Estimated by a model fitted to DFT

ML-estimated HSE06 run on 4H-SiC, Mg occupying one Si site next to Nb occupying one Si site finished: reaction energy gain for Mg_Si(-2) + Nb_Si(0) → Mg_Si–Nb_Si(-2) = 0.39 eV
estimated HSE06 run on monoclinic HfO2 (space group P21/c), C on O's site next to interstitial Na finished: binding energy when E_F lies at the host's own trapped hole's level = -1 eV
surrogate HSE06 run on monoclinic ZrO2 (space group P21/c), Fe in place of one Zr atom next to Ge substituting for Zr finished: pair binding energy at total charge -1 = 0.13 eV
surrogate HSE06 run on α-Al2O3, Sc on Al's site next to Te on O's site finished: energy released by the reaction Sc_Al(0) + Te_O(+4) → Sc_Al–Te_O(+4) = 1.01 eV
ML-HSE06 run on Si-I, complex of palladium at a silicon site and interstitial lithium finished: binding energy of the pair in charge state 0 = 0.68 eV
surrogate HSE06 run on hexagonal GaN, Fe at a Ga site paired with a Co_i interstitial finished: neutral binding energy = 1.52 eV